{"formula": "zinc-blende ZnTe (110) on a trigonal BaMg2As2 (0001) substrate", "xc": "ML-r2SCAN+rVV10", "interface dipole [eV]": 1.00}
{"formula": "triclinic Al2Ge2O5(OAg)4", "sg": "P1, #1", "xc": "ML-r2SCAN and r2SCAN+rVV10", "α_el [Å³ per formula unit]": 28.5}